# Properties predicted by machine learning for real and hypothetical materials (not calculations)

ML-r2SCAN+rVV10 predicts that Cu(111) on MgO(001) (rock salt type) (remark: this method failed a lab check) has a reversible work per unit area to separate the interface into two free surfaces of 0.77 J m⁻².
ML-r2SCAN+rVV10 predicts that Cd(0001) on ReO3(110) (rhenium trioxide type) (remark: this method failed a lab check) has a reversible work per unit area to separate the interface into two free surfaces of 0.65 J m⁻².
ML-r2SCAN+rVV10 predicts that Tl(0001) on LaOCl(001) (matlockite type) (remark: this method failed a lab check) has a reversible work per unit area to separate the interface into two free surfaces of 0.29 J m⁻².
ML-r2SCAN+rVV10 predicts that Pb(001) on NbSi2(0001) (C40 type) (remark: this method failed a lab check) has a reversible work per unit area to separate the interface into two free surfaces of 1.49 J m⁻².
ML-r2SCAN+rVV10 predicts that Pd(001) on CaWO4(112) (scheelite type) (remark: this method failed a lab check) has a reversible work per unit area to separate the interface into two free surfaces of 0.80 J m⁻².
ML-r2SCAN+rVV10 gives CuPd(110) on MoSi2(110) (molybdenum disilicide structure) (remark: this method failed a lab check) a reversible work per unit area to separate the interface into two free surfaces of 3.81 J m⁻².
ML-r2SCAN+rVV10 predicts that Ru(0001) on MoSi2(001) (molybdenum disilicide type) (remark: this method failed a lab check) has a reversible work per unit area to separate the interface into two free surfaces of 4.87 J m⁻².
ML-r2SCAN+rVV10 predicts that Ir(111) on Mo2N(001) (anti-anatase type) (remark: this method failed a lab check) has a reversible work per unit area to separate the interface into two free surfaces of 4.25 J m⁻².